ML-r2SCAN+rVV10 with HSE06 band edges gives a film of FeSe2(101) on LaSF(001) a conduction band discontinuity ΔE_c (positive if higher in FeSe2) of 1.13 eV.

ML-r2SCAN+rVV10 with HSE06 band edges predicts that a film of NaF(100) on AlSb(110) has a conduction band discontinuity ΔE_c (positive if higher in NaF) of 1.61 eV.